A fitted model's guesses for possibly hypothetical materials:

Calculations on hexagonal Co(0001) on top of Nb2Se(001) with ML-r2SCAN+rVV10 (remark: this method failed a lab check) yield a work of separation per unit area of 2.14 J/m^2.

With ML-r2SCAN+rVV10, we obtain for InGaSb2(100) [zincblende (110)] on top of BaMg2Sb2(0001), lattice match 2 (remark: this method failed a lab check) a work of separation per unit area of 0.61 J/m^2.

With ML-r2SCAN+rVV10, we obtain for BP(110) on top of SiC2N4(100) (remark: this method failed a lab check) a work of separation per unit area of 1.29 J/m^2.

Calculations on Pmn21 Cu3AsS4(010) on P-1 HfZrO4(001) [baddeleyite (001)] with ML-r2SCAN+rVV10 (remark: this method failed a lab check) yield a work of separation per unit area of 0.77 J/m^2.

With ML-r2SCAN+rVV10, we obtain for NbPd3(001) on top of Rb2HgO2(001), lattice match 2 (remark: this method failed a lab check) a work of separation per unit area of 1.21 J/m^2.

With ML-r2SCAN+rVV10, we obtain for P-421c Pd4S(100) on R-3m Y2C(0001) (remark: this method failed a lab check) a work of separation per unit area of 4.11 J/m^2.

Calculations on TbZn(110) on top of AgInS2(110) with ML-r2SCAN+rVV10 (remark: this method failed a lab check) yield a work of separation per unit area of 2.17 J/m^2.

With ML-r2SCAN+rVV10, we obtain for Ru(0001) on top of Ta3AlC2(0001) (remark: this method failed a lab check) a work of separation per unit area of 6.04 J/m^2.

With ML-r2SCAN+rVV10, we obtain for Ti2C(100) on top of Ag2O(100) (remark: this method failed a lab check) a work of separation per unit area of 5.00 J/m^2.

With ML-r2SCAN+rVV10, we obtain for Mg(0001) on top of Mg(0001), lattice match 4 (remark: this method failed a lab check) a work of separation per unit area of 1.19 J/m^2.

Calculations on Fm-3m Cu(100) on Im-3m Li(100) with ML-r2SCAN+rVV10 (remark: this method failed a lab check) yield a work of separation per unit area of 2.00 J/m^2.

Calculations on LuVO4(100) on top of TiAl(101) with ML-r2SCAN+rVV10 (remark: this method failed a lab check) yield a work of separation per unit area of 2.00 J/m^2.

Calculations on TaIr3(100) on top of Cu2ZnSnSe4(100) with ML-r2SCAN+rVV10 (remark: this method failed a lab check) yield a work of separation per unit area of 2.89 J/m^2.

With ML-r2SCAN+rVV10, we obtain for Ni2In3(01-11) on top of NiTe2(0001) (remark: this method failed a lab check) a work of separation per unit area of 1.12 J/m^2.

With ML-r2SCAN+rVV10, we obtain for NbAs(001) on top of Sr2TiO4(001) (remark: this method failed a lab check) a work of separation per unit area of 1.56 J/m^2.

Calculations on Cmcm NbB(001) on F-43m GaAs(100), fit 4 with ML-r2SCAN+rVV10 (remark: this method failed a lab check) yield a work of separation per unit area of 2.73 J/m^2.

Calculations on LiCl(100) on top of LaOS(201) with ML-r2SCAN+rVV10 (remark: this method failed a lab check) yield a work of separation per unit area of 0.55 J/m^2.

With ML-r2SCAN+rVV10, we obtain for CuBSe2(101) on top of NaMgAs(001) (remark: this method failed a lab check) a work of separation per unit area of 0.69 J/m^2.

With ML-r2SCAN+rVV10, we obtain for WB2(10-12) on top of BaMg2Sb2(0001), lattice match 2 (remark: this method failed a lab check) a work of separation per unit area of 1.59 J/m^2.

With ML-r2SCAN+rVV10, we obtain for Mo3Ga(110) on top of ScPtSb(110) (remark: this method failed a lab check) a work of separation per unit area of 3.34 J/m^2.

Calculations on ScAl3(110) on top of AlAsO4(0001) with ML-r2SCAN+rVV10 (remark: this method failed a lab check) yield a work of separation per unit area of 2.23 J/m^2.

With ML-r2SCAN+rVV10, we obtain for Mo3B2(100) on top of Cs2GeF6(111), lattice match 4 (remark: this method failed a lab check) a work of separation per unit area of 0.53 J/m^2.

Calculations on In(101) on top of TiSi(110) with ML-r2SCAN+rVV10 (remark: this method failed a lab check) yield a work of separation per unit area of 1.69 J/m^2.

With ML-r2SCAN+rVV10, we obtain for P63/mmc PtSb(10-10) on Pnma CaZrO3(001) (remark: this method failed a lab check) a work of separation per unit area of 0.67 J/m^2.

Calculations on P-6m2 ZrTe(11-20) on Pnma IrGe(001) with ML-r2SCAN+rVV10 (remark: this method failed a lab check) yield a work of separation per unit area of 2.29 J/m^2.

Calculations on Bi2SiO5(100) on top of Cu(110), lattice match 2 with ML-r2SCAN+rVV10 (remark: this method failed a lab check) yield a work of separation per unit area of 1.62 J/m^2.

Calculations on PdCoO2(0001) on top of Pt2Si(100) with ML-r2SCAN+rVV10 (remark: this method failed a lab check) yield a work of separation per unit area of 4.40 J/m^2.

Calculations on Ru(10-11) on top of MoO3(100) with ML-r2SCAN+rVV10 (remark: this method failed a lab check) yield a work of separation per unit area of 1.62 J/m^2.

With ML-r2SCAN+rVV10, we obtain for Fe2B(101) on top of YH2(111), lattice match 4 (remark: this method failed a lab check) a work of separation per unit area of 2.39 J/m^2.

With ML-r2SCAN+rVV10, we obtain for Fm-3m Cu(100) on Fm-3m Rh(111) (remark: this method failed a lab check) a work of separation per unit area of 4.11 J/m^2.

Calculations on CoSi2(111) on top of LiGa(111) with ML-r2SCAN+rVV10 (remark: this method failed a lab check) yield a work of separation per unit area of 1.61 J/m^2.

With ML-r2SCAN+rVV10, we obtain for C2/c SrSiO3(11-1) on Fm-3m SrSe(100) (remark: this method failed a lab check) a work of separation per unit area of 0.56 J/m^2.